Surrogate-model predictions

{"formula": "Co(0001) deposited on WSi2(110)", "xc": "ML-r2SCAN+rVV10", "remark": "this method has passed no lab check, and failed one on pairs that react", "separation work [J/m²]": 4.25}
{"formula": "Ti2C(110) covered by Cu(110)", "xc": "ML-r2SCAN+rVV10", "ideal work of separation (W_sep) [J/m²]": 4.06}
{"formula": "Ge(111) covered by Au2O3(010)", "xc": "ML-r2SCAN+rVV10", "ideal work of separation (W_sep) [J/m²]": 2.68}
{"formula": "Ti2GaN(0001) covered by YIr2(111)", "xc": "ML-r2SCAN+rVV10", "ideal work of separation (W_sep) [J/m²]": 4.35}
{"formula": "BaZnO2(10-10) covered by SrHg(110)", "xc": "ML-r2SCAN+rVV10", "remark": "this method failed a lab check: work of separation", "ideal work of separation (W_sep) [J/m²]": 1.57}
{"formula": "Fm-3m Pt(111) on Pnma GeSe(100)", "xc": "ML-r2SCAN+rVV10", "remark": "this method failed a lab check: work of separation", "ideal work of separation (W_sep) [J/m²]": 1.81}
{"formula": "CuZn(110) on C-ended Ti3AlC(111) (antiperovskite structure)", "xc": "ML-r2SCAN+rVV10", "remark": "this method has passed no lab check, and failed one on pairs that react", "separation work [J/m²]": 3.05}
{"formula": "Cu2O(111) covered by LiGa(100)", "xc": "ML-r2SCAN+rVV10", "remark": "this method failed a lab check: work of separation", "ideal work of separation (W_sep) [J/m²]": 1.78}